Estimated by a model fitted to DFT

{"formula": "diamond-cubic Ge", "sg": "Fd-3m", "case": "Te on Ge's site next to interstitial H", "xc": "ML-estimated HSE06", "E_b for Te_Ge^2+ + H_i^1- → (Te_Ge–H_i)^1+ (positive means attraction) [eV]": 1.3}
{"formula": "diamond cubic silicon", "case": "pair made of Re on a lattice site and Pt on a lattice site", "xc": "ML-predicted HSE06", "remark": "shallow levels aren't counted", "E(1+/0) - E_VBM [eV]": 0.78}